## MnSnTeO$_{6}$ in #163
ML-HSE06 results
predicted E$_{gap}$: 2.77 eV

## K$_{5}$Na$_{3}$Mo$_{4}$O$_{16}$ in #1, Mg substituting for Na (MgNa), in the growth limit that most favours this defect
ML-r²SCAN with HSE06 band edges results
remark: further charges may be stable
E$_{form}$ (E$_{F}$ at midgap): -0.68 eV

## a-WO$_{3}$-SrO (28 mol% SrO, balance WO$_{3}$)
ML-r²SCAN with HSE06's shift results
remark: a learned potential made the glass; this method failed a lab check
predicted Tauc gap: 4.42 eV

## P63/mmc CuS(0001) on Pnma Sr3SiO(110)
ML-r²SCAN+rVV10 results
remark: this method failed a lab check
work per unit area to separate the interface into two free surfaces: 1.93 J/m2

## Y$_{4}$NiAg$_{2}$Hg$_{2}$ in #216
ML-r²SCAN+rVV10 results
compression modulus: 81 GPa

## ZrTiNi$_{2}$ in #11
ML-r2SCAN results
ΔH$_{f}$: -0.41 eV atom⁻¹

## In0.25Ga0.75As/In0.25Al0.75As0.4375P0.5625 on AlAs0.1875P0.8125(001)
ML-HSE06 + spin-orbit coupling results
remark: this method failed a lab check
conduction band step from In$_{0.25}$Ga$_{0.75}$As to In$_{0.25}$Al$_{0.75}$As$_{0.4375}$P$_{0.5625}$: 0.00 eV

## Cr$_{2}$MoO$_{8}$ in #2, (0 0 1) slab
ML-r²SCAN+U results
ionisation energy: 7.73 eV

## Ba$_{8}$Mg$_{3}$Sc$_{4}$S$_{6}$ in #46
ML-r2SCAN results
ΔH$_{f}$: -1.29 eV atom⁻¹

## a-Si$_{0.84}$Ti$_{0.16}$ON$_{0.67}$
ML-r2SCAN results
remark: a learned potential made the glass
predicted band gap (tail states included): 1.92 eV

## Nb$_{3}$ReOs in #166
ML-r2SCAN results
compression modulus: 262 GPa

## Nb$_{21}$O$_{8}$ in #87, neutral O vacancy defect (VO), μ_O at the O-rich limit
ML-r2SCAN results
defect formation energy: 4.69 eV

## Rb2Cr4O13 in P21/c
ML-r²SCAN, quasi-harmonic to first order results
r2SCAN-calculated average linear thermal expansivity at T = 300 K: 24.7 ×10⁻⁶ K⁻¹

## largely disordered LuZn/a-Al$_{2}$O$_{3}$
ML-r2SCAN results
remark: a learned potential made the glass; this method failed a lab check
EWF: 3.41 eV

## CrFe$_{5}$H$_{2}$I$_{6}$Br$_{5}$ in #5
ML-r²SCAN+U+rVV10 results
hole mass: 7.5 m0

## Ga$_{2}$I$_{4}$ in #2, (0 1 0) slab
ML-r²SCAN+rVV10 results
ionisation energy: 6.16 eV

## BaY$_{2}$Te$_{4}$ in #63, native Te interstitial ($\mathrm{Te_{i}}$)
ML-r²SCAN+rVV10 with HSE06 band edges results
remark: further charges may be stable
(-/0) level relative to the valence band maximum: 1.11 eV

## Nb$_{9}$O$_{21}$(PO$_{4}$) in #5
ML-r2SCAN results
electron effective mass m*: 1.29 m0

## AlPO$_{4}$ in #152, C substituting for O (CO)
ML-r²SCAN with HSE06 band edges results
remark: further charges may be stable
(-/0) level relative to the valence band maximum: 5.01 eV

## Ca$_{2}$ZnIn in #123
ML-r2SCAN results
electron-phonon resistivity at 300 K: 18.2 μΩ·cm

## La$_{2}$AsHCl$_{2}$ in #72, Se substituting for Cl (SeCl)
an ML model of the study of a defect (r²SCAN, against HSE06's band edges) results
remark: further charges may be stable
defect formation energy (DFE) with E$_{F}$ at the center of the band gap, under defect-favoring growth conditions: 0.79 eV

## Cu3Au(111) on NaTaO3(010) (orthorhombic perovskite structure)
ML-r²SCAN+rVV10 with HSE06 band edges results
n-type barrier height: 0.69 eV

## amorphous MgSiO3 on monolayer WS2
ML-r²SCAN with hybrid band edges results
remark: a learned potential made the glass; this method failed a lab check
electron injection barrier: 2.59 eV

## Pb$_{2}$LuTlO$_{5}$ in #36
ML-r²SCAN+rVV10 results
ΔH$_{f}$: -1.85 eV atom⁻¹